A fitted model's guesses for real and hypothetical materials (not first-principles results):

ML-r2SCAN predicts that Ca2Zn3Al5 (space group #115) has a C66 of 38 GPa. ML-r2SCAN predicts that Ba3In2P4 (space group #58) has an average phonon frequency of 152 cm⁻¹.